Estimated by a model fitted to DFT

| crystal | method | remark | work of separation [J m⁻²] |
|---|---|---|---|
| Fm-3m Rb2SnCl6(111) on Fm-3m ThO2(111) | ML-predicted r2SCAN+rVV10 | - | 0.5 |
| cubic La (111)/orthorhombic ZrGe2 (001) interface | ML-predicted r2SCAN+rVV10 | - | 2.5 |
| I4/mmm Pt2Si(101) on Cmcm Gd3NbO7(010) | ML-predicted r2SCAN+rVV10 | this method failed a lab check: work of separation | 1.1 |
| orthorhombic FeSe2 (010)/orthorhombic ScAlO3 (100) interface | ML-predicted r2SCAN+rVV10 | - | 1.1 |
| face-centered cubic Pt (100)/tetragonal Ba2PbO4 (110) interface | ML-predicted r2SCAN+rVV10 | this method failed a lab check: work of separation | 1.8 |
| Rh (111)/Pd2Si (11−21) interface | ML-predicted r2SCAN+rVV10 | this method has passed no lab check, and failed one on pairs that react | 4.1 |
| orthorhombic ZrPtGe (100)/B1 LiH (100) interface | ML-predicted r2SCAN+rVV10 | this method failed a lab check: work of separation | 1.2 |
| cubic K2O (111)/cubic AlP (100) interface | ML-predicted r2SCAN+rVV10 | - | 0.7 |